All results below come from a machine-learned surrogate that estimates what the named method would give; none is a calculation or measurement. Some random noise has been added.

System: the (Sb_{O}–W_{Si}) defect complex in HfSiO4 (I41/amd); functional: estimated HSE06 hybrid DFT; E_bind for neutral pair from neutral constituents (positive = bound): 1.4 eV.
In this work, the E_b for neutral pair from neutral constituents (energy cost of separating the pair) for vanadium on Si's site next to interstitial Au in zinc-blende SiGe (F-43m, an ordered alloy) at the estimated HSE06 hybrid DFT level is 1.31 eV.
[estimated r2SCAN meta-GGA] The impurity-modified work of separation for the La (111)/W-terminated tungsten carbide-structured WC (0001) stack with sulfur impurities at 6.8e14 cm⁻² between the layers (remark: not checked against measurements) is 1.8 J m⁻².
[estimated HSE06 hybrid DFT] The interstitial trapping energy (energy before capture minus energy after, neutral charge states throughout) for an interstitial aluminum atom attached to the As4V cluster in Si is 3.66 eV.
Entry for the Au (111)/Si-terminated X1 oxyorthosilicate-structured La2SiO5 (010) junction incorporating 11.3 atoms of hydrogen per square nanometre (remark: this method failed a lab check: a work of adhesion's change between two substrates): estimated r²SCAN+rVV10 film-substrate work of separation (including relaxation, with the impurity remaining on the surface where it is more stable) = 0.4 J m⁻².
The predicted segregation energy for a single sodium interstitial located at the SiGe (001)/Hf2Si boundary (remark: an idealized interface), using estimated r2SCAN meta-GGA, is about -1.28 eV.
[estimated r²SCAN+rVV10] The relaxed work of separation (cost per unit area of detaching the film, with the impurity on the more favourable face) for In (101) on C40-structured NbSi2 (0001) with 0.67 ML of hydrogen between them (remark: this method has passed no lab check, and failed one on pairs that react) is 1.42 J m⁻².
The estimated r2SCAN meta-GGA result for the interfacial segregation energy (energy at the preferred interface site, taking the semiconductor interior as zero) of gold at an interstitial site at the boundary between Si (001) and a film of PtZn (remark: an idealized interface) is -2.1 eV.
With exchange and correlation described by estimated HSE06 hybrid DFT, the binding energy Eb (neutral defects, isolated defects minus complex) for the As_O–B_i center in hexagonal La2O3 is 4.9 eV.
Going by estimated HSE06 hybrid DFT, the total binding energy (neutral cluster relative to all its separate neutral parts, positive if bound) for a cluster of one Te and one As substituted next to a vacancy in germanium (Ge) should be 3.88 eV.
